Surrogate-model predictions

Formula, Method, Remark, Ideal work of separation [J m-2]
CoAl(110) on top of rutile-type GeO2(110), estimated r2SCAN+rVV10, this method failed a lab check: a work of adhesion's change between two substrates, 1.75
Pnnm OsSb2(110) on I-42d AgGaSe2(101), estimated r2SCAN+rVV10, -, 0.66
P63/mmc Mg(0001) on Fm-3m K2Pt(111), estimated r2SCAN+rVV10, this method failed a lab check: work of separation, 0.62
Fd-3m LaNi2(100) on Pa-3 FeS2(100), estimated r2SCAN+rVV10, this method failed a lab check: work of separation, 2.48
film of Pnnm Bi2O2S(021) on P4/nmm BiOI(001), estimated r2SCAN+rVV10, -, 0.21
Fd-3m Ge(111) on Cmcm AgCuS(100), estimated r2SCAN+rVV10, -, 1.25
P63/mmc Ti(10-11) on Fm-3m Rh(100), estimated r2SCAN+rVV10, -, 6.47
film of Pm-3m TbZn(100) on Pnma ZrGe(110), estimated r2SCAN+rVV10, -, 2.63
film of Pnma Pt3Ge2(100) on Fm-3m SrCl2(110), estimated r2SCAN+rVV10, this method failed a lab check: work of separation, 0.73
film of Pm-3m NdCd(100) on R-3m CuRhO2(01-12), estimated r2SCAN+rVV10, this method failed a lab check: work of separation, 3.57
Fd-3m MgCu2(110) on Pm-3m HfRu(110), estimated r2SCAN+rVV10, -, 3.34
film of P4/nmm Ta2Se(001) on I-42m Ag2BaGeS4(001), estimated r2SCAN+rVV10, this method failed a lab check: work of separation, 0.41
film of Fm-3m ThGe(100) on Fm-3m Au(111), estimated r2SCAN+rVV10, -, 2.27
film of P63/mmc Re(0001) on I4/m Nb4N5(100), estimated r2SCAN+rVV10, -, 2.97
film of Im-3m Nb(111) on Fm-3m LaH2(111), estimated r2SCAN+rVV10, -, 2.14
P63/mmc Nb2GaC(0001) on Pm-3m HoHg(110), estimated r2SCAN+rVV10, -, 3.35
film of Fd-3m HfMo2(110) on I41/a CaWO4(001), estimated r2SCAN+rVV10, this method failed a lab check: work of separation, 2.05
film of Pm-3m CsPbBr3(110) on Pna21 BiInO3(010), estimated r2SCAN+rVV10, -, 0.69
Y(0001) on top of Si2N2O(110), estimated r2SCAN+rVV10, this method failed its lab check, 2.77
F-43m SiC(110) on Fm-3m NaCl(100), estimated r2SCAN+rVV10, -, 0.48
P63/mmc Mg(0001) on R-3m UO2F2(0001), estimated r2SCAN+rVV10, this method failed a lab check: work of separation, 1.14
film of P63/mmc Ru(10-10) on Im-3m Ta(110), estimated r2SCAN+rVV10, -, 6.28
film of C2/m Ni3Sn4(001) on Fm-3m BaO(100), estimated r2SCAN+rVV10, this method failed a lab check: work of separation, 0.74
P63mc BeO(0001)A on P-3c1 Mg4Nb2O9(0001), estimated r2SCAN+rVV10, -, 2.93
film of Fm-3m YSe(100) on Fm-3m Ca(110), estimated r2SCAN+rVV10, -, 0.72
film of I4/mmm KrF2(101) on Cmc21 BaZnF4(110), estimated r2SCAN+rVV10, -, 0.37
Pm-3m SrMg(111) on P3121 GeO2(10-10), estimated r2SCAN+rVV10, this method failed a lab check: work of separation, 3.93
Ag(001) on top of Cu2O(111), estimated r2SCAN+rVV10, this method failed a lab check: a work of adhesion's change between two substrates, 1.68
film of P213 CoSi(100) on P63/mmc Ti2AlC(0001), estimated r2SCAN+rVV10, -, 4.57
Pm-3m ThRh3(100) on Fm-3m NiO(100), estimated r2SCAN+rVV10, this method failed a lab check: work of separation, 2.23
film of Fm-3m Co2MnAl(110) on R-3m PdCoO2(01-12), estimated r2SCAN+rVV10, -, 2.98
film of I4/m Ba2CaWO6(110) on Fm-3m Ba2MgWO6(100), estimated r2SCAN+rVV10, -, 2.88